# Neural-network predictions for possibly hypothetical materials

Li4Hf3S8 (space group R-3m, no. 166) by ML-r²SCAN+rVV10 and r²SCAN → strongest infrared line's intensity 4012 km/mol